Estimates, from a fitted model

For each compound: ML-estimated band gap [eV]; ML-estimated modulus of rigidity [GPa]; ML-estimated bulk modulus [GPa]
Cu4Si3RuO12 | 2.3 48.3 97
La2ZnSi0.15Ir0.85O6 | 0.9 47.2 164
Pb0.98Nb0.02Se | 0.24 26.1 52
Te0.1WSe1.9 | 1.5 36.7 52
Mg0.2Hg0.8Te | 0.26 13.9 40.2
GaBS0.05O2.95 | 5.6 97 186
ZnCu3(OCl2)2 | 2.2 15.0 32.9
Mg3Sb1.87Bi0.13 | 0.64 15.3 39.6